Predictions of a model fitted to DFT for real and hypothetical materials

crystal & symmetry & system & theory & remark & result \\
\hline
Er1 I1 O5 & I$\bar{4}$ & - & ML-PBE0 & - & static permittivity 12 \\
Bi1 Sc1 Se3 & R3m & bismuth monovacancy (V$_{\mathrm{Bi}}$) & ML-HSE06 & further charges may be stable & transition level above valence band (0/-1) 0.0 eV \\
a-GeSbP (atomic ratio Ge:Sb:P = 19:24:57) & - & - & ML-r²SCAN with HSE06's shift & a learned potential made the glass; this method failed a lab check & predicted Tauc gap 0.5 eV \\
a-GeSe (atomic ratio Ge:Se = 13:87) & - & - & an ML model of a learned potential & - & density 4.0 g/cm³ \\
Nb3 O8 Tl1 & Pmmn & - & ML-r²SCAN & - & hole mass 4 m_e \\
Al1 Cr2 Cu3 Fe8 O21 & Pmc2$_1$ & - & ML-r²SCAN+U and HSE06 & - & static permittivity 18 \\
Ag2 K1 O4 V1 & P6$_3$/mmc & - & ML-r²SCAN & - & shear modulus 14 GPa \\
Ga1 Mg2 N4 P1 & Pmn2$_1$ & rhodium replacing gallium (Rh$_{\mathrm{Ga}}$), Δμ at the growth limit of lowest defect ΔH$_f$ & ML-r²SCAN with HSE06 band edges & further charges may be stable & formation energy with Fermi level in mid gap 4.3 eV \\
Ag1 Cu1 Ga1 In1 Te4 & I$\bar{4}$ & tin replacing indium (Sn$_{\mathrm{In}}$) & ML-r²SCAN+rVV10 with HSE06 band edges & further charges may be stable & transition level above valence band (+1/0) 0.7 eV \\
C3 Cl2 Hf2 Sc2 & P$\bar{3}$m1 & - & ML-r²SCAN & - & shear modulus 36 GPa \\
a-GaGeSe (atomic ratio Ga:Ge:Se = 23:30:47) & - & - & ML-r²SCAN+D3 & a learned potential made the glass & formation energy -0.3 eV/atom \\
Ta(111)/CaTe(100) stack & - & - & ML-r²SCAN+rVV10 & this method failed a lab check & work of separation 1.3 J/m² \\
MnPt(110)/Bi$_2$Sn$_2$O$_7$(110) stack & - & - & ML-r²SCAN+rVV10 & this method failed a lab check & work of separation 1.4 J/m² \\
δ-NbN(100)/Ti$_2$O$_3$(0001) stack & - & - & ML-r²SCAN+rVV10 & this method failed a lab check & work of separation 2.0 J/m² \\
HgTe & F-43m & Ni on Hg's site & ML-r²SCAN+rVV10 with HSE06 band edges & further charges may be stable & transition level above valence band (0/-1) 0.3 eV \\
AlP(110) with a PtGa$_2$ overlayer & - & - & ML-r²SCAN & - & interface energy 1.0 J/m² \\
junction between ZnS$_{1-x}$Se$_x$ (x = 0.8125) and Ge on GaAs(001) & - & - & ML-HSE06 + spin-orbit coupling & this method failed a lab check & hole barrier from the first layer into the second -1.5 eV \\
Ce1 Fe4 P12 & Im$\bar{3}$ & silicon replacing phosphorus (Si$_{\mathrm{P}}$), Δμ at the growth limit of lowest defect ΔH$_f$ & ML-r²SCAN with HSE06 band edges & further charges may be stable & formation energy with Fermi level in mid gap 0.7 eV \\
a-Sn$_{13.5}$In$_{11.3}$Zn$_{7.1}$Zr$_{5.6}$O$_{62.4}$ & - & - & ML-r²SCAN & a learned potential made the glass & static dielectric constant 16 \\
Ca4 Mg1 S5 & R$\bar{3}$m & (10$\bar{1}$7) surface, from the bulk band edges & ML-r²SCAN+rVV10 & - & ionization energy 5.1 eV \\
N4 O2 Sc4 Zr1 & P31m & 300 K & ML-r²SCAN & - & isotopically pure lattice thermal conductivity 10 W/(m K) \\
Au1 Pt3 Si2 & C2/m & - & ML-r²SCAN & - & predicted band gap 0.0 eV \\
Ir(111)/Ga-terminated Ti$_2$GaC(0001) (211 MAX type) & - & - & ML-r²SCAN+rVV10 & this method failed a lab check & work of separation 4.3 J/m² \\
Pd & Fm-3m & dilute V solute & ML-r²SCAN & - & heat of solution from its element -1.5 eV \\